Estimated by a model fitted to DFT

ML-predicted HSE06 gives a nearest-neighbor pair of interstitial Na and a Cr atom at an interstitial site in monoclinic HfO2 (remark: shallow levels aren't counted) a transition level above valence band (0/-1) of 5.12 eV. surrogate HSE06 gives one Co atom in an interstitial position and Pt at a site normally held by C on neighbouring sites in 4H-SiC (P63mc) (remark: shallow levels aren't counted) a ε(+2/+1) referenced to the valence band edge of 0.91 eV.